Estimates from a network trained on simulations for real and hypothetical materials (not calculations):

We ran ML-r²SCAN on Mg4Co2Rh (R-3m) and found that its lowest plasma frequency is 2.46 eV.

When Sr3Ni4P4 (Immm) is calculated with ML-r²SCAN, the lowest plasma frequency is 2.33 eV.

We ran ML-r²SCAN on Ti4Hg2Zn3 (P-3m1) and found that its lowest plasma frequency is 1.94 eV.

When CoCrTe2 (P2_1/c) is calculated with ML-r2SCAN+rVV10, the lowest plasma frequency is 0.53 eV.